According to ML-r2SCAN+rVV10 shifted to the HSE06 gap, C30H22N8O2 in P-1, #2 has a direct absorption edge (α = 1 μm⁻¹) of 2.93 eV. According to ML-r2SCAN shifted to the HSE06 gap, BaSrYRuO6 in P2_1, #4 has a direct absorption edge (α = 1 μm⁻¹) of 2.78 eV. According to ML-r2SCAN shifted to the HSE06 gap, BaHf(PO4)2 in P-3m1, #164 has a direct absorption edge (α = 1 μm⁻¹) of 6.69 eV. At the ML-r2SCAN shifted to the HSE06 gap level, BaY2F8 (barium yttrium fluoride) in I-42m, #121 shows a direct absorption edge (α = 1 μm⁻¹) of 9.55 eV. According to ML-r2SCAN shifted to the HSE06 gap, BaRaNa2Al2H12 in P2_1/c, #14 has a direct absorption edge (α = 1 μm⁻¹) of 4.70 eV. At the ML-r2SCAN shifted to the HSE06 gap level, Cs3Sb7O9S3 in P6_3, #173 shows a direct absorption edge (α = 1 μm⁻¹) of 2.97 eV. At the ML-r2SCAN shifted to the HSE06 gap level, BaZnAsF in P4/nmm, #129 shows a direct absorption edge (α = 1 μm⁻¹) of 2.38 eV. According to ML-r2SCAN+rVV10 shifted to the HSE06 gap, Na6Cd3Bi2O6F6 in P-1 has a direct absorption edge (α = 1 μm⁻¹) of 3.98 eV. According to ML-r2SCAN+rVV10 shifted to the HSE06 gap, PaO(BO3) in Amm2 has a direct absorption edge (α = 1 μm⁻¹) of 5.04 eV. According to ML-r2SCAN shifted to the HSE06 gap, Na5AlSi2O8 in C2, #5 has a direct absorption edge (α = 1 μm⁻¹) of 6.30 eV. According to ML-r2SCAN shifted to the HSE06 gap, K2RbAg3Sb6O12 in P-1, #2 has a direct absorption edge (α = 1 μm⁻¹) of 3.30 eV. At the ML-r2SCAN shifted to the HSE06 gap level, ordered Mg1.5Zn1.5Ta3FeN8 in R-3m, #166 shows a direct absorption edge (α = 1 μm⁻¹) of 1.68 eV. At the ML-r2SCAN shifted to the HSE06 gap level, V9S8 (vanadium sulfide) in P1, #1 shows a direct absorption edge (α = 1 μm⁻¹) of 1.01 eV. At the ML-r2SCAN+rVV10 shifted to the HSE06 gap level, Pb15NbTe24 in P1 shows a direct absorption edge (α = 1 μm⁻¹) of 1.01 eV. At the ML-r2SCAN+rVV10 shifted to the HSE06 gap level, KHICl in P4/n, #85 shows a direct absorption edge (α = 1 μm⁻¹) of 5.40 eV. According to ML-r2SCAN+rVV10 shifted to the HSE06 gap, ordered Ba0.25Sr0.75MgCdF6 in P-31c, #163 has a direct absorption edge (α = 1 μm⁻¹) of 7.60 eV. At the ML-r2SCAN+rVV10 shifted to the HSE06 gap level, Si12H20N2O2 in C2/c, #15 shows a direct absorption edge (α = 1 μm⁻¹) of 4.12 eV. At the ML-r2SCAN+rVV10 shifted to the HSE06 gap level, ordered Ba0.5Sr0.5Sb in P-62m, #189 shows a direct absorption edge (α = 1 μm⁻¹) of 1.57 eV. At the ML-r2SCAN+rVV10 shifted to the HSE06 gap level, Na2SrSeCl2O8 in Cm, #8 shows a direct absorption edge (α = 1 μm⁻¹) of 6.95 eV. At the ML-r2SCAN shifted to the HSE06 gap level, Na4GeS4 in P-42_1c, #114 shows a direct absorption edge (α = 1 μm⁻¹) of 3.90 eV. According to ML-r2SCAN+rVV10 shifted to the HSE06 gap, K4F3Br in I-42m, #121 has a direct absorption edge (α = 1 μm⁻¹) of 6.60 eV. According to ML-r2SCAN shifted to the HSE06 gap, HgAs4Se4O19 in I4/mmm, #139 has a direct absorption edge (α = 1 μm⁻¹) of 4.39 eV. At the ML-r2SCAN+rVV10 shifted to the HSE06 gap level, As10H5F3N4O in P-1 shows a direct absorption edge (α = 1 μm⁻¹) of 2.92 eV. At the ML-r2SCAN+rVV10 shifted to the HSE06 gap level, NaSrYBr6 (sodium strontium yttrium bromide) in P-31c, #163 shows a direct absorption edge (α = 1 μm⁻¹) of 5.62 eV.